ML-DFT-r2SCAN predicts that RbAgO (space group P4/nmm) (300 K) has an isotopically pure lattice thermal conductivity of 1.33 W/(m·K).

ML-DFT-r2SCAN gives Sm2CuGe4O12 (space group P1) (300 K) an isotopically pure lattice thermal conductivity of 2.73 W/(m·K).

ML-DFT-r2SCAN gives Ba2P2S6 (space group P21/c) (300 K) an isotopically pure lattice thermal conductivity of 1.38 W/(m·K).

ML-r2SCAN+rVV10 predicts that HfZr3Ni3PtSe4 (space group Cc) has a lattice contribution to the thermal conductivity at 300 K (directional average, single isotope per element, r2SCAN + BTE) of 4.1 W/(m·K).

ML-r2SCAN+rVV10 predicts that NaMgInSe3 (space group Cm) has a lattice contribution to the thermal conductivity at 300 K (directional average, single isotope per element, r2SCAN + BTE) of 2.57 W/(m·K).

ML-DFT-r2SCAN predicts that Os8Mg4Sn3Si6 (space group C2/c) (temperature: 300) has a lattice contribution to the thermal conductivity at 300 K (directional average, single isotope per element, r2SCAN + BTE) of 2.07 W/(m·K).

ML-DFT-r2SCAN gives Al2SbP (space group I-42d) (300 K) an isotopically pure lattice thermal conductivity of 34 W/(m·K).

ML-DFT-r2SCAN gives Ra3Si4P6 (space group P21/m) a lattice contribution to the thermal conductivity at 300 K (directional average, single isotope per element, r2SCAN + BTE) of 1.12 W/(m·K).

ML-DFT-r2SCAN gives LaSbSiO6 (space group P-6c2) (temperature: 300) a lattice contribution to the thermal conductivity at 300 K (directional average, single isotope per element, r2SCAN + BTE) of 11.8 W/(m·K).

ML-DFT-r2SCAN gives AgScTe2 (space group I4/mcm) (300 K) an isotopically pure lattice thermal conductivity of 0.79 W/(m·K).

ML-r2SCAN+D4 gives HgAs2S4 (space group P1) (temperature: 300) a lattice contribution to the thermal conductivity at 300 K (directional average, single isotope per element, r2SCAN + BTE) of 0.64 W/(m·K).

ML-DFT-r2SCAN gives zircon-type ThGeO4 a lattice contribution to the thermal conductivity at 300 K (directional average, single isotope per element, r2SCAN + BTE) of 11.8 W/(m·K).